formula  symmetry  case  method  remark  result
tetragonal Pt4IrTi5  P4/mmm, tetragonal  -  ML-r2SCAN meta-GGA  -  bare plasma frequency ω_pl 4.74 eV
a-Al2O3 with a crystalline Ta3YN4 metal gate  -  -  ML-r2SCAN meta-GGA  a learned potential made the glass; this method failed a lab check  WF_eff 3.86 eV
tetragonal Co5FeHf2B2  P4/mbm, tetragonal  -  ML-r2SCAN meta-GGA  -  shear elastic modulus 129 GPa
monoclinic LiSbSe3  C2/m, monoclinic  -  ML-HSE06 hybrid DFT  -  estimated E_gap 0.98 eV
rhombohedral LaSrSbTe  R3m, rhombohedral  lithium replacing strontium (Li_Sr)  ML-DD-RSH-CAM  further charges may be stable  acceptor level (0/-1) above E_v 0.00 eV
Ni3Sn4 (20-1)/K3OI (100) stack  -  -  ML-r²SCAN+rVV10 with HSE06 band edges  this method failed a lab check  Schottky barrier Φ_n 0.24 eV
β-AlGaO3/β-Al0.25In0.5Ga1.25O3 on β-Al1.25In0.5Ga0.25O3(001)  -  -  an ML model of a dielectric-dependent hybrid+SOC  this method failed a lab check  conduction band lineup (β-Al0.25In0.5Ga1.25O3 measured from β-AlGaO3) -1.03 eV
R-3c Ga2O3(0001) on Pnnm FeSe2(010)  -  -  ML-r²SCAN+rVV10 with HSE06 band edges  -  valence band lineup (Ga2O3 measured from FeSe2) -1.91 eV